# Approximate values from a learned model for real and hypothetical materials (not simulated directly)

Task: estimate the ML-r²SCAN+rVV10 result for BL La₂SiBr₂ (remark: this method failed a lab check).
Answer: separation energy per unit area 0.20 J m⁻²

Q: What does ML-r2SCAN meta-GGA give for a NbO₆ReTl(210) slab (space group Pna2₁)?
A: The surface energy γ is 0.7 J m⁻².

Task: estimate the ML-HSE06 hybrid DFT result for Ac₂LaO₆Sc (space group Fm3̄m).
Answer: predicted band gap 5.4 eV

Task: estimate the ML-r²SCAN and HSE06 result for Ca10NpH2BrN7 (space group P-1).
Answer: ε∞ 5.1

Task: estimate the ML-r2SCAN meta-GGA result for amorphous Al₀.₅₈Sr₀.₂₄Si₀.₁₈O₁.₄₇ (remark: a learned potential made the glass).
Answer: ΔE_form -3.2 eV per atom

Q: What does ML-r²SCAN+rVV10 give for amorphous Al45Si27Hf22La6 oxynitride with 50% N (remark: a learned potential made the glass)?
A: The per-atom formation energy is -2.3 eV per atom.

Task: estimate the ML-r2SCAN meta-GGA result for CoNa₅O₂S (space group P4/mmm) (remark: without LO-TO splitting).
Answer: highest Γ-point phonon frequency 741 cm^-1

Q: What does ML-r²SCAN+rVV10 give for amorphous Hf₀.₅₇La₀.₂₃Sc₀.₂O₁.₇₈₅ (remark: a learned potential made the glass)?
A: The per-atom formation energy is -3.8 eV per atom.

Task: estimate the ML-r2SCAN meta-GGA result for a neutral tin-site vacancy (VSn) in La₃Sn₅ (space group Cmcm) (Sn-rich).
Answer: defect formation energy 0.6 eV

Q: What does ML-r2SCAN meta-GGA give for Hf2Pd on GaSb(001)?
A: The γ_int is 0.4 J m⁻².

Task: estimate the ML-r2SCAN meta-GGA result for Gd3GaS6 (space group Cmc21) (remark: without LO-TO splitting).
Answer: highest Γ-point phonon frequency 368 cm^-1

Q: What does ML-r²SCAN+rVV10 give for amorphous Ta₀.₈₃Si₀.₁₇O₂.₄₁₅ (remark: a learned potential made the glass)?
A: The per-atom formation energy is -3.0 eV per atom.